Surrogate-model predictions

estimated r2SCAN+rVV10 run on hexagonal Hf2S(10-12) on top of cubic RuSi(100) (remark: this method failed a lab check: work of separation) finished: W_sep = 4.12 J/m²
estimated r2SCAN+rVV10 run on P6/mmm LaGa2(0001) on Cmcm HfGe2(021) finished: W_sep = 2.48 J/m²